Approximate values from a learned model for known or invented materials.

With ML-DFT-r2SCAN, we obtain for Cu2Hf [I4/mmm] an imaginary relative permittivity (2nk) at 633 nm of 22.8.

With ML-DFT-r2SCAN, we obtain for Pd3Mo2 [I4/mmm] an imaginary relative permittivity (2nk) at 633 nm of 27.6.

With ML-DFT-r2SCAN, we obtain for AuCuBaSi [P4/nmm] an imaginary relative permittivity (2nk) at 633 nm of 10.2.

Calculations on Zr4CuIn3 [P4/mmm] with ML-DFT-r2SCAN yield an imaginary relative permittivity (2nk) at 633 nm of 15.3.

With ML-r2SCAN+rVV10, we obtain for Mg2SrCa2Ge2 [R-3m] an imaginary relative permittivity (2nk) at 633 nm of 14.7.

With ML-DFT-r2SCAN, we obtain for Ca2PtZnAl4 [P-421m] an imaginary relative permittivity (2nk) at 633 nm of 18.0.

Calculations on Ni5GeMn2 [Pbam] with ML-DFT-r2SCAN yield an imaginary relative permittivity (2nk) at 633 nm of 25.5.

Calculations on Ga2RhTi6 [P-62m] with ML-DFT-r2SCAN yield an imaginary relative permittivity (2nk) at 633 nm of 21.7.

With ML-r2SCAN+rVV10, we obtain for NiTa2Te5 [Cmcm] an imaginary relative permittivity (2nk) at 633 nm of 13.1.

Calculations on Rh2Pt3La3Ca7F9 [I4/mmm] with ML-DFT-r2SCAN yield an imaginary relative permittivity (2nk) at 633 nm of 6.2.

With ML-DFT-r2SCAN, we obtain for Au3Te3Sn [P63/m] an imaginary relative permittivity (2nk) at 633 nm of 18.1.

Calculations on RaTa2Ti7AuN10 [P-6m2] with ML-DFT-r2SCAN yield an imaginary relative permittivity (2nk) at 633 nm of 14.0.

Calculations on PtMg2Se8 [P4/mmm] with ML-DFT-r2SCAN yield an imaginary relative permittivity (2nk) at 633 nm of 12.7.

Calculations on Sn2VTi8 [Immm] with ML-DFT-r2SCAN yield an imaginary relative permittivity (2nk) at 633 nm of 23.2.

With ML-DFT-r2SCAN, we obtain for CuPd3Sr4 [Pmm2] an imaginary relative permittivity (2nk) at 633 nm of 11.9.

Calculations on Y8SiCe3S4 [P-6] with ML-r2SCAN+rVV10 yield an imaginary relative permittivity (2nk) at 633 nm of 14.0.

With ML-DFT-r2SCAN, we obtain for Rh4La3 [Cmcm] an imaginary relative permittivity (2nk) at 633 nm of 26.0.

Calculations on Ir5Rh6Al [Cmmm] with ML-DFT-r2SCAN yield an imaginary relative permittivity (2nk) at 633 nm of 37.5.

Calculations on AlPdBa3Si2 [Imm2] with ML-DFT-r2SCAN yield an imaginary relative permittivity (2nk) at 633 nm of 12.7.

With ML-DFT-r2SCAN, we obtain for Al3FeHf2 [R-3m] an imaginary relative permittivity (2nk) at 633 nm of 19.6.

Calculations on KSr3N [Pm-3m] with ML-DFT-r2SCAN yield an imaginary relative permittivity (2nk) at 633 nm of 3.6.

Calculations on La6GePtAg2 [R-3] with ML-DFT-r2SCAN yield an imaginary relative permittivity (2nk) at 633 nm of 15.5.

With ML-DFT-r2SCAN, we obtain for InZr6Pu4C4S [P3] an imaginary relative permittivity (2nk) at 633 nm of 16.9.

With ML-DFT-r2SCAN, we obtain for NiMg4Si [Cmce] an imaginary relative permittivity (2nk) at 633 nm of 25.7.